Surrogate-model predictions (not simulated directly):

Calculations on Br<sub>6</sub>LiSr<sub>2</sub>Tl (No. 146) with ML-r2SCAN+rVV10 yield an ab-plane effective electron mass of 1.05 m_e.
Calculations on Fe2CoIn (F-43m) with ML-DFT (r2SCAN) yield a magnitude of the spin polarization at the Fermi level of 56.1 %.
Calculations on InRu<sub>4</sub>VW<sub>4</sub> (No. 139) with ML-DFT (r2SCAN) yield a spectral width of the indefinite-permittivity range of 0.000 eV.
With ML-r2SCAN+rVV10, we obtain for Ga<sub>2</sub>S<sub>2</sub>Te (No. 9) a valence band DOS mass of 1.97 m_e.
Calculations on Ca<sub>2</sub>Cr<sub>2</sub>PrSn<sub>6</sub> (No. 71) with ML-DFT (r2SCAN) yield an elastic constant C<sub>33</sub> of 95 GPa.
Calculations on Na<sub>6</sub>Ra<sub>2</sub>S<sub>6</sub>Sr (No. 166) with ML-r2SCAN with spin–orbit coupling yield a spin-splitting coefficient α for conduction electrons of 0.0000 eV Å.
Calculations on K3RbLa2Sc2Se8 (P-1) with ML-hybrid DFT (HSE06) yield a predicted minimum vertical gap between the valence and conduction bands of 2.85 eV.
Calculations on CoNiSiTi<sub>2</sub> (No. 129) with ML-DFT (r2SCAN) yield an energy of cohesion of 5.25 eV per atom.